Estimated by a model fitted to DFT

When a film of orthorhombic Ru2Si(001) on monoclinic Zn2V2O7(110) is calculated with ML-predicted r2SCAN+rVV10 (remark: this method failed a lab check: work of separation), the ideal work of separation (W_sep) is 1.34 J/m2.
When Zr(0001) on O-ended PdCoO2(0001) (delafossite structure) is calculated with ML-predicted r2SCAN+rVV10 (remark: this method has passed no lab check, and failed one on pairs that react), the separation work is 6.07 J/m2.
When Ca(001) on TaC(001) (rock salt structure) is calculated with ML-predicted r2SCAN+rVV10 (remark: this method has passed no lab check, and failed one on pairs that react), the separation work is 1.52 J/m2.
We ran ML-predicted r2SCAN+rVV10 on Im-3m Na(110) on P6/mmm LaGa2(10-11) and found that its ideal work of separation (W_sep) is 0.95 J/m2.
We ran ML-predicted r2SCAN+rVV10 on a film of TaN(11-20) (P-62m) on tetragonal Ta2B(001) and found that its ideal work of separation (W_sep) is 4.84 J/m2.
We ran ML-predicted r2SCAN+rVV10 on a film of tetragonal CuMnAs(001) on orthorhombic ZrPtGe(001) and found that its ideal work of separation (W_sep) is 3.25 J/m2.
When a film of orthorhombic NiSi(111) on trigonal Ag2F(01-11) is calculated with ML-predicted r2SCAN+rVV10, the ideal work of separation (W_sep) is 2.31 J/m2.
When a film of hexagonal Tm(0001) on NaCl-type InTe(100) is calculated with ML-predicted r2SCAN+rVV10, the ideal work of separation (W_sep) is 2.34 J/m2.
We ran ML-predicted r2SCAN+rVV10 on I-42d CdSnAs2(110) on Pm-3m CsAu(110) and found that its ideal work of separation (W_sep) is 0.73 J/m2.
When a film of monoclinic TaSe3(001) on cubic ScAl3(110) is calculated with ML-predicted r2SCAN+rVV10, the ideal work of separation (W_sep) is 1.53 J/m2.
When a film of cubic TaC(100) on tetragonal ZrSiSe(001) is calculated with ML-predicted r2SCAN+rVV10, the ideal work of separation (W_sep) is 0.74 J/m2.
When a film of CsCl-type TbMg(100) on tetragonal BaTiO3(110) is calculated with ML-predicted r2SCAN+rVV10 (remark: this method failed a lab check: work of separation), the ideal work of separation (W_sep) is 2.45 J/m2.